## Ta2C(01−11) with a Rh(001) overlayer
ML-r²SCAN+rVV10 results
remark: this method failed a lab check
reversible work per unit area to separate the interface into two free surfaces: 5.19 J m⁻²

## strontium dithionate (SrS2O6) (space group Cmcm, No. 63), substitutional P on the S site
an ML model of the study of a defect (r²SCAN, against HSE06's band edges, with one trapped carrier's self-interaction removed) results
remark: further charges may be stable
defect formation energy for a midgap Fermi level, minimized over the allowed atomic chemical potentials: 1.34 eV

## Nd16O25 (space group R3, No. 146)
ML-r2SCAN meta-GGA results
formation energy: -3.55 eV atom⁻¹

## glassy Nb2O5-GeO2-La2O3-SrO (21.4 mol% Nb2O5, 20.7 mol% SrO and 16.6 mol% La2O3, balance GeO2)
ML-r²SCAN+rVV10 results
remark: a learned potential made the glass
mass density: 4.99 g/cm³

## glassy TiO2/MgO-doped SiO2 (12 mol% TiO2 and 4 mol% MgO)
ML-r2SCAN meta-GGA results
remark: a learned potential made the glass
predicted E_gap (incl. tail states): 3.42 eV

## Cs6Rb11Sn12Au11 (space group Fmm2, No. 42)
ML-r2SCAN meta-GGA results
total (electronic + ionic) dielectric constant: 13.5

## AsRhSe3 (space group R3m, No. 160)
ML-r²SCAN+rVV10 results
modulus of rigidity: 22.9 GPa

## La2IrO5 (space group I4/m, No. 87), (211) face, from the bulk band edges
ML-r²SCAN+U results
valence band maximum below the vacuum level: 4.80 eV

## Te in Al at 900 K
ML-r2SCAN meta-GGA results
ΔG_seg at grain boundaries: -1.07 eV

## GaN channel with a Ga0.7Al0.3O0.91N0.39 dielectric
ML-r²SCAN with hybrid band edges results
remark: a learned potential made the glass; this method failed a lab check
conduction band offset (CBO, barrier for electrons): 0.60 eV

## Ba3La2Zn4FeGe8 (space group Cm, No. 8)
ML-r2SCAN meta-GGA results
formation energy: -0.56 eV atom⁻¹

## glassy Si0.53Y0.47O1.56N0.14
an ML model of a learned potential results
mass density: 3.82 g/cm³

## Ba4NiTa10O30 (space group P21/c, No. 14)
ML-r²SCAN+U results
electron effective mass: 1.32 m_e

## Li2NaGaAs2 (space group Ibam, No. 72)
ML-HSE06 hybrid DFT results
predicted band gap E_g: 1.42 eV

## MgZrN2 (space group P4/mmm, No. 123)
ML-r2SCAN meta-GGA results
average linear thermal expansion coefficient at 300 K: 9.6 ppm/°C

## AgAlAs2 (space group Pna21, No. 33)
ML-HSE06 hybrid DFT results
electronic contribution to the dielectric constant: 11.8

## NiGa on a ZnTe(110) substrate
ML-r²SCAN with HSE06 band edges results
remark: this method failed a lab check
barrier height Φ_Bn: 1.13 eV

## Mg3As2S2 (space group C222)
ML-r²SCAN+rVV10 results
predicted band gap E_g: 0.95 eV

## GaSb/In0.625Ga0.375As0.75Sb0.25 on InP(001)
ML-HSE06+SOC results
remark: this method failed a lab check
ΔE_v (GaSb relative to In0.625Ga0.375As0.75Sb0.25): 0.47 eV

## amorphous As32Si15Te53
ML-r²SCAN+D3 results
remark: a learned potential made the glass
energy of formation: 0.08 eV atom⁻¹

## glassy SnO2-In2O3-SiO2 (32.5 mol% SiO2 and 20.5 mol% In2O3, balance SnO2)
ML-r2SCAN meta-GGA results
remark: a learned potential made the glass
ε_s: 11.9

## glassy Al2O3-doped ZnO (10.5 mol% Al2O3)
ML-r²SCAN+rVV10 results
remark: a learned potential made the glass
tensile modulus: 93 GPa

## Gd10Lu3Sc3O24 (space group R-3)
ML-r²SCAN+rVV10 results
formation energy: -3.82 eV atom⁻¹

## SrSi(PO4)2 (space group I4mm, No. 107)
ML-r²SCAN, quasi-harmonic to first order results
mean linear thermal expansion coefficient at 300 K from r2SCAN: 8.5 ppm/°C